## C49 ZrSi2(010)/tetragonal PbTiO3(100) interface
ML-r²SCAN+rVV10 with HSE06 band edges results
remark: this method failed a lab check
Schottky barrier height for holes: 2.56 eV

## trigonal Ag2F(10-10)/ε-GaSe(0001) interface
ML-r²SCAN+rVV10 with HSE06 band edges results
remark: this method failed a lab check
Schottky barrier height for holes: 1.12 eV

## body-centered tetragonal In(001)/monoclinic AlGa3N4(010) [wurtzite (11-20)] interface
ML-r²SCAN+rVV10 with HSE06 band edges results
remark: this method failed a lab check
Schottky barrier height for holes: 2.34 eV

## P6/mmm YCu5(11-21) on R-3 NaBiO3(0001)
ML-r²SCAN+rVV10 with HSE06 band edges results
remark: this method failed a lab check
Schottky barrier height for holes: 3.32 eV

## fcc Rh(110)/spinel ZnCr2O4(111) interface, fit 3
ML-r²SCAN+rVV10 with HSE06 band edges results
remark: this method failed a lab check
Schottky barrier height for holes: 2.06 eV

## tetragonal WSi2(110)/tetragonal La2O2Te(103) interface
ML-r²SCAN+rVV10 with HSE06 band edges results
remark: this method failed a lab check
Schottky barrier height for holes: 1.29 eV

## Pm-3m NbRh3(100) on Fm-3m CaTe(100)
ML-r²SCAN+rVV10 with HSE06 band edges results
remark: this method failed a lab check
Schottky barrier height for holes: 1.47 eV

## hexagonal LaGa2(0001)/cubic CaO(100) interface
ML-r²SCAN+rVV10 with HSE06 band edges results
remark: this method failed a lab check
Schottky barrier height for holes: 3.90 eV

## Pnma Ir3Si4(100) on I4mm BaSrTi2O6(100) [perovskite (110)]
ML-r²SCAN+rVV10 with HSE06 band edges results
remark: this method failed a lab check
Schottky barrier height for holes: 3.22 eV

## cubic FeNi3(111)/orthorhombic Sr2Ge(001) interface
ML-r²SCAN+rVV10 with HSE06 band edges results
remark: this method failed a lab check
Schottky barrier height for holes: 0.36 eV

## rhombohedral Ti2O3(11-20)/orthorhombic OsAs2(010) interface
ML-r²SCAN+rVV10 with HSE06 band edges results
remark: this method failed a lab check
Schottky barrier height for holes: 1.12 eV

## rhombohedral NiS(02-21)/tetragonal SnO2(100) interface
ML-r²SCAN+rVV10 with HSE06 band edges results
remark: this method failed a lab check
Schottky barrier height for holes: 3.03 eV

## Pm-3m LaZn(100) on F-43m GaSb(100)
ML-r²SCAN+rVV10 with HSE06 band edges results
remark: this method failed a lab check
Schottky barrier height for holes: 0.29 eV

## hexagonal AuSn(0001)/trigonal CaI2(0001) interface, fit 2
ML-r²SCAN+rVV10 with HSE06 band edges results
remark: this method failed a lab check
Schottky barrier height for holes: 2.83 eV

## cubic CoSi(100)/monoclinic Ba2ZnO3(001) interface
ML-r²SCAN+rVV10 with HSE06 band edges results
remark: this method failed a lab check
Schottky barrier height for holes: 3.15 eV

## orthorhombic Co2Si(001)/cubic NaCl(100) interface
ML-r²SCAN+rVV10 with HSE06 band edges results
remark: this method failed a lab check
Schottky barrier height for holes: 4.15 eV

## MAX-phase Ti2GaN(0001)/rhombohedral NaYS2(0001) interface, fit 4
ML-r²SCAN+rVV10 with HSE06 band edges results
remark: this method failed a lab check
Schottky barrier height for holes: 0.91 eV

## hexagonal ZrB2(10-11)/hexagonal BN(0001) interface
ML-r²SCAN+rVV10 with HSE06 band edges results
remark: this method failed a lab check
Schottky barrier height for holes: 3.20 eV

## rhombohedral Ni3S2(10-11)/hexagonal AlN(11-20) interface
ML-r²SCAN+rVV10 with HSE06 band edges results
remark: this method failed a lab check
Schottky barrier height for holes: 2.57 eV

## cubic SrPd2(110)/rhombohedral KLaO2(0001) interface
ML-r²SCAN+rVV10 with HSE06 band edges results
remark: this method failed a lab check
Schottky barrier height for holes: 2.40 eV

## Cmcm NbB(001) on Fm-3m GeTe(111)
ML-r²SCAN+rVV10 with HSE06 band edges results
remark: this method failed a lab check
Schottky barrier height for holes: 0.02 eV

## cubic Laves phase PrPt2(100)/tetragonal SnO(001) interface
ML-r²SCAN+rVV10 with HSE06 band edges results
remark: this method failed a lab check; 4f levels left out
Schottky barrier height for holes: 0.27 eV

## hexagonal MoN(10-10)/rhombohedral CaPdF6(01-12) interface
ML-r²SCAN+rVV10 with HSE06 band edges results
remark: this method failed a lab check
Schottky barrier height for holes: 3.47 eV

## fcc Au(111)/cubic TiNiSn(110) interface
ML-r²SCAN+rVV10 with HSE06 band edges results
remark: this method failed a lab check
Schottky barrier height for holes: 0.46 eV